{"compound": "Hf0.7Sc0.3O1.85 deposited on ML WS2", "method": "ML-r2SCAN with hybrid band edges", "remark": "a learned potential made the glass; this method failed a lab check", "electron barrier height [eV]": 2.1}
{"compound": "Cu2SiS3", "space_group": "P42/mnm, #136", "method": "ML-r²SCAN", "conduction-band effective mass [m₀]": 0.6}
{"compound": "Zn5Pd8In12", "space_group": "R3m, #160", "method": "ML-r²SCAN", "estimated energy gap [eV]": 0.0}
{"compound": "ordered Si0.75Sn0.25O2", "space_group": "P-4m2, #115", "method": "ML-HSE06", "estimated energy gap [eV]": 4.9}